β-(Al₀.₆₂₅Ga₀.₃₇₅)₂O₃/β-Al₁.₂₅In₀.₂₅Ga₀.₅O₃ heterojunction on a (001) β-Ga₂O₃ substrate; an ML model of a dielectric-dependent hybrid + spin-orbit coupling (remark: this method failed a lab check); electron barrier from the first layer into the second -0.43 eV
amorphous SiO₂/HfO₂ with a mixed-oxide dipole layer (75% Po, 25% Dy); ML-r²SCAN (remark: a learned potential made the glass; this method failed a lab check; the HfO2 is largely crystalline); threshold shift -0.785 V
monolayer HfS2 on Ta(110); ML-r²SCAN+rVV10 with HSE06 band edges (remark: this method failed a lab check); electron barrier 0.50 eV
Nb2Bi3 in R-3m; ML-r²SCAN+rVV10 (remark: without LO-TO splitting); highest zone-center phonon 222 cm-1